Learned estimates of DFT results for materials that may not exist.

According to ML-DFT (r2SCAN), Mg$_3$PtIn$_3$Ge$_2$ (P-62m, #189) has a mean sound speed of 2.32 km/s.

According to ML-DFT (r2SCAN), La$_4$Hf (I4/mmm, #139) has a mean sound speed of 1.82 km/s.

At the ML-DFT (r2SCAN) level, Sc$_3$NpLa$_4$ (R-3m, #166) shows a mean sound speed of 2.07 km/s.

At the ML-DFT (r2SCAN) level, delafossite-type NdCuO$_2$ shows a mean sound speed of 2.51 km/s.

At the ML-DFT (r2SCAN) level, BaLa$_6$InCu$_4$Ir (P1, #1) shows a mean sound speed of 1.56 km/s.

At the ML-DFT (r2SCAN) level, La$_4$Al$_3$Sb (Pmm2, #25) shows a mean sound speed of 2.63 km/s.

According to ML-DFT (r2SCAN), ordered Mg$_4$In$_{2.625}$Ga$_{0.375}$Ag$_2$ (I-4m2, #119) has a mean sound speed of 2.22 km/s.

At the ML-DFT (r2SCAN) level, KTeCN (Pbcm) shows a mean sound speed of 1.84 km/s.

At the ML-DFT (r2SCAN) level, Sn$_3$IrSi$_3$ (Cmcm, #63) shows a mean sound speed of 2.79 km/s.

At the ML-DFT (r2SCAN) level, BaMgPdGe2 (I-4m2) shows a mean sound speed of 2.79 km/s.

According to ML-r²SCAN+U, Cs$_6$SbMo$_7$O$_{25}$ (Cc, #9) has a mean sound speed of 2.06 km/s.

According to ML-DFT (r2SCAN), SrCaZnAsP (Cmc2$_1$, #36) has a mean sound speed of 3.21 km/s.

According to ML-r²SCAN+rVV10, Ca$_3$MgSnTe$_5$ (P3m1, #156) has a mean sound speed of 2.44 km/s.

At the ML-DFT (r2SCAN) level, Y$_2$Cu$_2$Se (P-6m2, #187) shows a mean sound speed of 2.24 km/s.

According to ML-DFT (r2SCAN), Mg$_2$Sc$_2$SiGe$_3$PdPt$_3$ (Pmmm, #47) has a mean sound speed of 2.78 km/s.

According to ML-DFT (r2SCAN), PtN5Y6 (Cmmm) has a mean sound speed of 4.08 km/s.

At the ML-DFT (r2SCAN) level, V$_2$O$_5$ (vanadium(V) oxide) (P4$_2$/m, #84) shows a mean sound speed of 3.32 km/s.

At the ML-DFT (r2SCAN) level, Zn5S6 (Immm) shows a mean sound speed of 3.20 km/s.

According to ML-DFT (r2SCAN), Y$_2$InGa$_4$Ag (P2$_1$/m, #11) has a mean sound speed of 2.76 km/s.

According to ML-DFT (r2SCAN), La$_4$In$_2$F (P2$_1$/m, #11) has a mean sound speed of 1.83 km/s.

At the ML-DFT (r2SCAN) level, Zr5Sn4N2O15 (P-3m1) shows a mean sound speed of 4.36 km/s.

At the ML-DFT (r2SCAN) level, Pd$_2$Si (palladium silicide) (Fm-3m, #225) shows a mean sound speed of 2.77 km/s.

At the ML-DFT (r2SCAN) level, Ba$_2$Cu(PO$_4$)$_2$ (C2/m, #12) shows a mean sound speed of 2.80 km/s.

At the ML-DFT (r2SCAN) level, Sr$_4$Ni$_3$C$_5$ (C2/m, #12) shows a mean sound speed of 2.78 km/s.